ML estimates (not simulated directly).

[ML-DFT (r2SCAN)] Bi3PdTi2O11 (#48), neutral vacancy on the O sublattice, O-rich growth conditions: defect formation energy = 0.1 eV
[ML-DFT (r2SCAN)] LaNi5 (#191), neutral vacancy on the Ni sublattice, Ni-rich growth conditions: defect formation energy = 0.9 eV